# Properties predicted by machine learning for possibly hypothetical materials (not first-principles results)

Q: What does ML-r2SCAN give for YPdPtSi<sub>2</sub> in P4/nmm, no. 129?
A: The −Re(ε)/Im(ε) at a wavelength of 633 nm is 0.2.

Q: What does ML-r2SCAN give for Hf6Zr3Co2O9 in P4132?
A: The interband ε<sub>2</sub> averaged over 800–2500 nm is 19.

Q: What does ML-r2SCAN give for TiPt6Sb in P4/mmm?
A: The ω<sub>p</sub>,max is 3.1 eV.

Q: What does ML-r2SCAN+U give for BiCoO(SbO<sub>4</sub>) in P2<sub>1</sub>/c, no. 14 (absolute temperature 300 K)?
A: The phonon frequency below which 50% of the heat is carried is 40 cm-1.

Q: What does ML-r2SCAN + SOC give for K4As2Se5 in Cm?
A: The electronic band gap at the r2SCAN+SOC level is 1.9 eV.

Task: estimate the ML-r2SCAN result for Li<sub>2</sub>Zr<sub>6</sub>ZnGa<sub>3</sub>N<sub>4</sub> in P-3m1, no. 164.
Answer: energy of the lowest-lying plasmon 15 eV

Task: estimate the ML-r2SCAN+rVV10 result for Ba<sub>4</sub>Ge<sub>3</sub>Br<sub>2</sub> in P2<sub>1</sub>/c, no. 14.
Answer: shear wave velocity 1.9 km/s

Q: What does ML-r2SCAN give for Ni<sub>5</sub>AuSn<sub>3</sub> in P6<sub>3</sub>/mcm, no. 193?
A: The interband ε<sub>2</sub> at 3 eV is 11.

Task: estimate the ML-r2SCAN result for Pd2Pt6Al in P42/mnm.
Answer: resistivity–mean free path product (ρλ) 9 ×10⁻¹⁶ Ω m²

Q: What does ML-r2SCAN shifted to the HSE06 gap give for LiMg<sub>8</sub>Zn<sub>4</sub>Ta<sub>7</sub>N<sub>20</sub> in P1, no. 1?
A: The birefringence in the long-wavelength limit is 0.09.

Q: What does ML-r2SCAN give for Sr<sub>2</sub>Li<sub>6</sub>CdSbP<sub>3</sub> in R3m, no. 160?
A: The Young's modulus (Y) is 76 GPa.

Task: estimate the ML-r2SCAN+rVV10 result for K2Sc2HfTe6 in C2/m.
Answer: mean atomic volume 34 Å³ per atom